{"compound": "a-SiO2/(Li,Ca)O_x/a-HfO2 (Li:Ca = 75:25 in the interlayer)", "method": "ML-DFT (r2SCAN)", "remark": "a learned potential made the glass; this method failed a lab check; the HfO2 is largely crystalline", "threshold-voltage change (ΔV_TH) [V]": -0.852}
{"compound": "amorphous SiO2/HfO2 with an oxide layer of 75% Sc and 25% Zr", "method": "ML-DFT (r2SCAN)", "remark": "a learned potential made the glass; this method failed a lab check; the HfO2 is largely crystalline", "threshold-voltage change (ΔV_TH) [V]": -0.099}
{"compound": "amorphous SiO2/HfO2 with an oxide layer of 75% Na and 25% P", "method": "ML-DFT (r2SCAN)", "remark": "a learned potential made the glass; this method failed a lab check; the HfO2 is largely crystalline", "threshold-voltage change (ΔV_TH) [V]": -1.279}
{"compound": "a-SiO2/(Gd,Eu)O_x/a-HfO2 (Gd:Eu = 75:25 in the interlayer)", "method": "ML-DFT (r2SCAN)", "remark": "a learned potential made the glass; this method failed a lab check; the HfO2 is largely crystalline", "threshold-voltage change (ΔV_TH) [V]": -0.451}
{"compound": "a-SiO2/(Sm,Lu)O_x/a-HfO2 (Sm:Lu = 75:25 in the interlayer)", "method": "ML-DFT (r2SCAN)", "remark": "a learned potential made the glass; this method failed a lab check; the HfO2 is largely crystalline", "threshold-voltage change (ΔV_TH) [V]": -0.431}
{"compound": "NdO_x-inserted amorphous SiO2/HfO2", "method": "ML-DFT (r2SCAN)", "remark": "a learned potential made the glass; this method failed a lab check; the HfO2 is largely crystalline", "threshold-voltage change (ΔV_TH) [V]": -0.574}
{"compound": "a-SiO2/(Mo,Lu)O_x/a-HfO2 (Mo:Lu = 75:25 in the interlayer)", "method": "ML-DFT (r2SCAN)", "remark": "a learned potential made the glass; this method failed a lab check; the HfO2 is largely crystalline", "threshold-voltage change (ΔV_TH) [V]": -0.166}
{"compound": "a-SiO2/(Nb,W)O_x/a-HfO2 (Nb:W = 50:50 in the interlayer)", "method": "ML-DFT (r2SCAN)", "remark": "a learned potential made the glass; this method failed a lab check; the HfO2 is largely crystalline", "threshold-voltage change (ΔV_TH) [V]": -0.215}
{"compound": "amorphous SiO2/HfO2 with an oxide layer of 50% W and 50% Ta, at 3.6×10¹⁴ cations/cm²", "method": "ML-DFT (r2SCAN)", "remark": "a learned potential made the glass; this method failed a lab check; the HfO2 is largely crystalline", "threshold-voltage change (ΔV_TH) [V]": -0.224}
{"compound": "amorphous SiO2/HfO2 with a mixed-oxide dipole layer (50% Pr, 50% Lu, 10.9×10¹⁴ cations/cm²)", "method": "ML-DFT (r2SCAN)", "remark": "a learned potential made the glass; this method failed a lab check; the HfO2 is largely crystalline", "threshold-voltage change (ΔV_TH) [V]": -0.434}
{"compound": "a-SiO2/(Po,Ta)O_x/a-HfO2 (Po:Ta = 75:25 in the interlayer)", "method": "ML-DFT (r2SCAN)", "remark": "a learned potential made the glass; this method failed a lab check; the HfO2 is largely crystalline", "threshold-voltage change (ΔV_TH) [V]": -0.865}
{"compound": "a-SiO2/(Sn,Sm)O_x/a-HfO2 (Sn:Sm = 75:25 in the interlayer)", "method": "ML-DFT (r2SCAN)", "remark": "a learned potential made the glass; this method failed a lab check; the HfO2 is largely crystalline", "threshold-voltage change (ΔV_TH) [V]": -0.137}
{"compound": "a-SiO2/(Nd,Y)O_x/a-HfO2 (Nd:Y = 50:50 in the interlayer)", "method": "ML-DFT (r2SCAN)", "remark": "a learned potential made the glass; this method failed a lab check; the HfO2 is largely crystalline", "threshold-voltage change (ΔV_TH) [V]": -0.505}
{"compound": "a-SiO2/(Al,Sc)O_x/a-HfO2 (Al:Sc = 50:50 in the interlayer)", "method": "ML-DFT (r2SCAN)", "remark": "a learned potential made the glass; this method failed a lab check; the HfO2 is largely crystalline", "threshold-voltage change (ΔV_TH) [V]": -0.018}
{"compound": "a-SiO2/(Ba,Ca)O_x/a-HfO2 (Ba:Ca = 50:50 in the interlayer)", "method": "ML-DFT (r2SCAN)", "remark": "a learned potential made the glass; this method failed a lab check; the HfO2 is largely crystalline", "threshold-voltage change (ΔV_TH) [V]": -1.181}
{"compound": "amorphous SiO2/HfO2 with an oxide layer of 75% Be and 25% Ti", "method": "ML-DFT (r2SCAN)", "remark": "a learned potential made the glass; this method failed a lab check; the HfO2 is largely crystalline", "threshold-voltage change (ΔV_TH) [V]": 0.117}